Estimates for ideal, clean interfaces

P4_2/mnm Ti2N (111) grown on P4/mmm FePt (101) / ML-estimated r²SCAN+rVV10 / separation work 4.2 J m-2
P-62m Pd2Si (0001) grown on Fm-3m Pt (111) / ML-estimated r²SCAN+rVV10 / separation work 3.7 J m-2
R-3m YOF (0001) grown on F-43m TbNiSb (100) / ML-estimated r²SCAN+rVV10 / separation work 0.7 J m-2
Cmcm YGe3 (010) grown on I-4 Ni3P (110) / ML-estimated r²SCAN+rVV10 / separation work 2.8 J m-2
Pa-3 RuS2 (100) grown on I-4 Cu2ZnSnS4 (001) / ML-estimated r²SCAN+rVV10 / separation work 1 J m-2
Pnnm NiSb2 (010) grown on P6_3mc AlN (10-10) / ML-estimated r²SCAN+rVV10 (remark: this method failed a lab check: work of separation) / separation work 1.2 J m-2
P31c Si3N4 (10-10) grown on Fm-3m HgF2 (110) / ML-estimated r²SCAN+rVV10 / separation work 2.6 J m-2
P6/mmm YGa2 (10-11) grown on P2_1/c LaVO4 (010) / ML-estimated r²SCAN+rVV10 (remark: this method failed a lab check: work of separation) / separation work 1.2 J m-2
Pbcm CaNb2O4 (100) grown on P4_2/ncm AuBr (001) / ML-estimated r²SCAN+rVV10 / separation work 0.8 J m-2
P6_3mc AlN (10-10) grown on P-3m1 Nd2O3 (01-11) / ML-estimated r²SCAN+rVV10 / separation work 2 J m-2
Fm-3m La (110) grown on P6_3/mmc Ru (0001) / ML-estimated r²SCAN+rVV10 / separation work 3.4 J m-2
N-terminated antiperovskite-structured Ti3AlN (001) covered by Sr (111) / ML-estimated r²SCAN+rVV10 (remark: this method has passed no lab check, and failed one on pairs that react) / ideal work of separation (W_sep) 1.3 J m-2
Cmcm ZrSi (010) grown on P4/nmm LaCuOSe (100) / ML-estimated r²SCAN+rVV10 (remark: this method failed a lab check: work of separation) / separation work 1.1 J m-2
Pnnm CuSe2 (010) grown on P-3m1 Ho2O2Se (01-11) / ML-estimated r²SCAN+rVV10 (remark: this method failed a lab check: work of separation) / separation work 0.5 J m-2
Pnnm Pd2B (010) grown on Fm-3m LaTe (100) / ML-estimated r²SCAN+rVV10 / separation work 2.1 J m-2
Fm-3m Rh (110) grown on Pm-3m LaMg (110) / ML-estimated r²SCAN+rVV10 / separation work 4.2 J m-2
Pm-3m TmAu (110) grown on Fm-3m YSb (100) / ML-estimated r²SCAN+rVV10 / separation work 1.4 J m-2
P63/mmc Sc2O2S(0001) on R-3 CaSnO3(0001) / ML-estimated r²SCAN+rVV10 / separation work 0.5 J m-2
Fd-3m ZrMo2 (100) grown on Fm-3m Pd (111) / ML-estimated r²SCAN+rVV10 / separation work 5 J m-2
Fm-3m Ca (100) grown on P4/mmm MnPt (110) / ML-estimated r²SCAN+rVV10 / separation work 2.5 J m-2
Fm-3m Rh(100) on Pbam Bi2Al4O9(010) / ML-estimated r²SCAN+rVV10 (remark: this method failed a lab check: work of separation) / separation work 0.8 J m-2
Im-3m W(111) on R-3m Ba3As2O8(0001) / ML-estimated r²SCAN+rVV10 (remark: this method failed a lab check: work of separation) / separation work 0.8 J m-2
P4/mcc NbTe4 (111) grown on Pa-3 PdSb2 (111) / ML-estimated r²SCAN+rVV10 / separation work 1.6 J m-2
C2/m Ni3Sn4(20-1) on Fm-3m YP(100) / ML-estimated r²SCAN+rVV10 / separation work 1.4 J m-2